Surrogate-model predictions

{"formula": "rhombohedral LiPb(10-11)/tetragonal Mo5Si3(100) interface", "xc": "ML-predicted r2SCAN+rVV10", "interface separation energy [J m-2]": 2.39}